Machine-learning estimates, not calculations

| compound | method | remark | result |
|---|---|---|---|
| GaGeTe(0001) covered by YSF(0001) | ML-predicted r²SCAN+rVV10 | - | separation work 0.33 J/m^2 |
| OsP2(010) covered by Ta2Si(101) | ML-predicted r²SCAN+rVV10 | this method failed a lab check: work of separation | separation work 3.41 J/m^2 |
| AuBr(001) covered by TaB(111) | ML-predicted r²SCAN+rVV10 | this method failed a lab check: work of separation | separation work 0.84 J/m^2 |
| P312 SrGeTeO6(11-22) on Fm-3m GeTe(111) | ML-predicted r²SCAN+rVV10 | - | separation work 1.17 J/m^2 |
| rhombohedral BaTiO3(11-20) covered by NdScO3(001) | ML-predicted r²SCAN+rVV10 | - | separation work 2.85 J/m^2 |
| Fd-3m LiGa(110) on F-43m ZrCoBi(110) | ML-predicted r²SCAN+rVV10 | this method failed a lab check: work of separation | separation work 2.41 J/m^2 |
| CaUO4(01-12) covered by Cr5B3(112) | ML-predicted r²SCAN+rVV10 | this method failed a lab check: work of separation | separation work 2.77 J/m^2 |
| Bi2Se3(0001) covered by NbAu2(10-10) | ML-predicted r²SCAN+rVV10 | this method failed a lab check: work of separation | separation work 2 J/m^2 |
| PtTe(0001) covered by W2C(101) | ML-predicted r²SCAN+rVV10 | - | separation work 2.28 J/m^2 |
| P21/m ZrTe3(001) on Pnma FeB(210) | ML-predicted r²SCAN+rVV10 | - | separation work 0.95 J/m^2 |
| LiRhO2(10-14) covered by PbS(110) | ML-predicted r²SCAN+rVV10 | - | separation work 1.25 J/m^2 |
| PdF4(100) covered by FePd(101) | ML-predicted r²SCAN+rVV10 | this method failed a lab check: work of separation | separation work 4 J/m^2 |
| RuTe2(100) covered by Cu2SnTe3(010) | ML-predicted r²SCAN+rVV10 | this method failed a lab check: work of separation | separation work 0.68 J/m^2 |
| TiGe2(111) covered by LaGa2(10-11) | ML-predicted r²SCAN+rVV10 | - | separation work 1.85 J/m^2 |
| Ga2Se3(010) covered by Mg2Ge(110) | ML-predicted r²SCAN+rVV10 | - | separation work 0.96 J/m^2 |
| Sb(0001) on MoN(0001) (δ-MoN structure) | ML-predicted r²SCAN+rVV10 | this method has passed no lab check, and failed one on pairs that react | ideal work of separation (W_sep) 0.71 J/m^2 |
| Fm-3m KF(100) on P21/m ZrSe3(001) | ML-predicted r²SCAN+rVV10 | - | separation work 0.23 J/m^2 |
| Ta5N6(0001) covered by WSi2(110) | ML-predicted r²SCAN+rVV10 | - | separation work 2.92 J/m^2 |
| Cmcm HfGe2(001) on P63/mmc NbSe2(0001) | ML-predicted r²SCAN+rVV10 | - | separation work 0.93 J/m^2 |
| Cu2HgGeS4(110) covered by ZrW2(110) | ML-predicted r²SCAN+rVV10 | this method failed a lab check: work of separation | separation work 3.54 J/m^2 |
| P63/mmc VP(10-10) on I4/mcm Hf2Si(101) | ML-predicted r²SCAN+rVV10 | - | separation work 3.16 J/m^2 |
| K(111) covered by WC(11-20) | ML-predicted r²SCAN+rVV10 | - | separation work 1.24 J/m^2 |
| CuAlTe2(110) covered by LiAlSi(110) | ML-predicted r²SCAN+rVV10 | - | separation work 1.4 J/m^2 |
| Ti3InN(100) covered by HoS(100) | ML-predicted r²SCAN+rVV10 | - | separation work 1.86 J/m^2 |
| Imm2 Cu2SnTe3(101) on Pm-3n Nb3Au(100) | ML-predicted r²SCAN+rVV10 | - | separation work 2.81 J/m^2 |
| film of Ti(0001) on BeO(10−10) (wurtzite type) | ML-predicted r²SCAN+rVV10 | this method failed a lab check: a work of adhesion's change between two substrates | ideal work of separation (W_sep) 1.34 J/m^2 |
| CaHI(001) covered by Cu2CdSnS4(001) | ML-predicted r²SCAN+rVV10 | - | separation work 0.31 J/m^2 |
| Fd-3m SrPd2(100) on Fm-3m ScSb(100) | ML-predicted r²SCAN+rVV10 | - | separation work 1.73 J/m^2 |
| KMgH3(100) covered by ZnGeAs2(100) | ML-predicted r²SCAN+rVV10 | - | separation work 0.9 J/m^2 |
| Sc2S3(001) covered by NdAlO3(11-20) | ML-predicted r²SCAN+rVV10 | - | separation work 1.01 J/m^2 |
| CaI2(0001) covered by Ti6Ge5(011) | ML-predicted r²SCAN+rVV10 | this method failed a lab check: work of separation | separation work 0.29 J/m^2 |
| BaSiO3(001) covered by LiC(011) | ML-predicted r²SCAN+rVV10 | - | separation work 0.67 J/m^2 |